Estimated by a model fitted to DFT

Compound, Method, Remark, Interface separation energy [J m-2]
cubic Ti2C (110)/rhombohedral Ca2AsI (10-14) interface, estimated r2SCAN+rVV10, this method failed a lab check: work of separation, 1.4
cubic HfB12 (111)/orthorhombic OsAs2 (010) interface, estimated r2SCAN+rVV10, this method failed a lab check: work of separation, 2.9
orthorhombic InS (100)/hexagonal SrP (10-10) interface, estimated r2SCAN+rVV10, -, 1.2
Cmcm TiSi2(021) on R-3m PtTe(0001), estimated r2SCAN+rVV10, -, 0.9